Machine-learning estimates, not calculations

At the surrogate HSE06 level, mobile interstitial Nb carrying total charge +3 in diamond shows a migration barrier of 2.63 eV. According to ML-predicted HSE06, the Cr_i-K_i pair in monoclinic HfO2 has a fixed-charge binding energy for Cr_i(+1) + K_i(+1) → Cr_i–K_i(+2) of -0.08 eV. At the surrogate HSE06 level, a vacancy of Ge next to interstitial Ni in germanium (remark: shallow levels aren't counted) shows a position of the -1/-2 level above the VBM of 0.36 eV. According to ML-predicted HSE06, a single Pt atom replacing Si as a nearest neighbour of an interstitial N atom in diamond cubic Si (Fd-3m) (remark: shallow levels aren't counted) has a ε(+1/0) measured down from the conduction band edge of 0.8 eV.